Machine-learning estimates, not calculations

hexagonal Hf3Al3C5 (0001)/fcc platinum (100) junction / ML-r2SCAN+rVV10 / work of separation: 5.2 J/m²
hexagonal Nb3Se4 (10-10)/hexagonal rhenium (10-11) junction / ML-r2SCAN+rVV10 / work of separation: 2.3 J/m²
titanium disilicide (111) [Fddd]/scheelite-type zirconium germanate (103) junction / ML-r2SCAN+rVV10 (remark: this method failed a lab check: work of separation) / work of separation: 2 J/m²
monoclinic manganese phosphorus trisulfide (001)/orthorhombic indium monosulfide (010) junction / ML-r2SCAN+rVV10 / work of separation: 0.2 J/m²
AlB2-type yttrium disilicide (10-11)/hexagonal ruthenium (10-11) junction / ML-r2SCAN+rVV10 / work of separation: 3.9 J/m²
F-43m ZnSe(100) on P-3m1 CaMg2Bi2(0001) / ML-r2SCAN+rVV10 / work of separation: 0.9 J/m²
Ni(001) on MoB(112) (α-MoB structure) / ML-r2SCAN+rVV10 (remark: this method has passed no lab check, and failed one on pairs that react) / work of separation: 4.7 J/m²
hexagonal Ru7B3 (10-10)/X1-La2SiO5 (100) junction / ML-r2SCAN+rVV10 (remark: this method failed a lab check: work of separation) / work of separation: 1.6 J/m²
hexagonal LaCu2 (10-11)/loellingite iron diarsenide (010) junction / ML-r2SCAN+rVV10 (remark: this method failed a lab check: work of separation) / work of separation: 2.3 J/m²
hexagonal hafnium (10-10)/bcc lithium (100) junction / ML-r2SCAN+rVV10 / work of separation: 1.7 J/m²
orthorhombic Hf3AlN (021)/orthorhombic Pt2Ge3 (201) junction / ML-r2SCAN+rVV10 / work of separation: 3.5 J/m²
cubic indium antimonide (110)/tetragonal scandium vanadate (101) junction / ML-r2SCAN+rVV10 / work of separation: 0.4 J/m²
cubic ruthenium aluminide (111)/rhombohedral MgPSe3 (0001) junction / ML-r2SCAN+rVV10 (remark: this method failed a lab check: work of separation) / work of separation: 2.5 J/m²
rhombohedral thallium bismuth telluride (10-14)/monoclinic hafnium triselenide (001) junction / ML-r2SCAN+rVV10 / work of separation: 0.4 J/m²
face-centered cubic silver (110)/orthorhombic Sr3GeO (100) junction / ML-r2SCAN+rVV10 (remark: this method failed a lab check: work of separation) / work of separation: 1.5 J/m²
rhombohedral strontium nitride iodide (10-14)/rhombohedral RbLuSe2 (10-14) junction / ML-r2SCAN+rVV10 / work of separation: 1.1 J/m²
Fm-3m SnF3(110) on I4/mcm KN3(001) / ML-r2SCAN+rVV10 / work of separation: 0.4 J/m²
orthorhombic palladium monogermanide (111)/bcc niobium (110) junction / ML-r2SCAN+rVV10 / work of separation: 3.8 J/m²
bcc niobium (110)/bcc chromium (100) junction / ML-r2SCAN+rVV10 / work of separation: 3.3 J/m²
cubic Laves phase HfMo2 (100)/hexagonal Nb3Te4 (10-10) junction / ML-r2SCAN+rVV10 / work of separation: 2.6 J/m²
cubic barium fluoride (110)/tetragonal magnesium hydride (110) junction / ML-r2SCAN+rVV10 / work of separation: 0.7 J/m²
Pm-3m Pd3Sn(100) on Pbca ZnAs(010) / ML-r2SCAN+rVV10 (remark: this method failed a lab check: work of separation) / work of separation: 2.5 J/m²
cubic scandium trialuminide (111)/cubic LuRh2 (111) junction / ML-r2SCAN+rVV10 / work of separation: 4.3 J/m²
trigonal AgScSe2 (10-12)/orthorhombic thallium iodide (010) junction / ML-r2SCAN+rVV10 / work of separation: 0.4 J/m²